| Formula | Space group | Functional | Plasma energy [eV] |
|---|---|---|---|
| tetragonal AlMo6Ti | I4/mmm, no. 139 | ML-DFT-r2SCAN | 3.87 |